Estimated by a model fitted to DFT

| compound | functional | remark | W_sep [J/m^2] |
|---|---|---|---|
| tetragonal BAsO₄(100) on top of cubic KCl(100) | estimated r2SCAN+rVV10 | - | 0.2 |
| P4/mbm Hf3Si2(110) on P-6m2 WC(10-11) | estimated r2SCAN+rVV10 | - | 4.53 |
| Fm-3m LaTe(100) on Pm-3m ThRh3(100) | estimated r2SCAN+rVV10 | - | 3 |
| monoclinic Ni₃Sn₄(001) on top of cubic TmMg(100) | estimated r2SCAN+rVV10 | - | 2.85 |
| tetragonal Nb₄O₅(101) on top of rhombohedral KHoS₂(0001) | estimated r2SCAN+rVV10 | this method failed a lab check: work of separation | 0.87 |
| tetragonal CuInS₂(101) on top of B3 BeTe(110) | estimated r2SCAN+rVV10 | - | 0.55 |
| cubic V₃Si(100) on top of orthorhombic Ba₂ZnAs₂(010) | estimated r2SCAN+rVV10 | this method failed a lab check: work of separation | 1.72 |
| Fd-3m SrPd2(100) on I4/mmm BaO2(001) | estimated r2SCAN+rVV10 | this method failed a lab check: work of separation | 2.04 |
| Im-3m Cs(111) on P42/mnm V8N(100) | estimated r2SCAN+rVV10 | - | 0.8 |
| fcc Cu(100) on top of tetragonal PtS(101) | estimated r2SCAN+rVV10 | this method failed a lab check: work of separation | 2.24 |
| A15 Nb₃Au(100) on top of rhombohedral Ga₂O₃(01-12) | estimated r2SCAN+rVV10 | this method failed a lab check: work of separation | 3.1 |
| orthorhombic Pd₃B(001) on top of L12 ScRh₃(110) | estimated r2SCAN+rVV10 | - | 3.71 |